Machine-learning estimates, not calculations

Formula  Symmetry  Case  Functional  Result
bixbyite In2O3  Ia-3  P on O's site next to interstitial Ni  ML-HSE06  E_bind for (P_{O}-Niᵢ) (q = +3) formed from P_{O} (q = +1) + Niᵢ (q = +2) (positive = bound) -0.09 eV
gallium(III) nitride  -  pair made of a substitutional sodium impurity at the gallium site and a substitutional barium impurity at the gallium site  surrogate HSE06  E_bind for (Ba_{Ga}-Na_{Ga}) (q = 0) formed from Ba_{Ga} (q = 0) + Na_{Ga} (q = 0) (positive = bound) 1.4 eV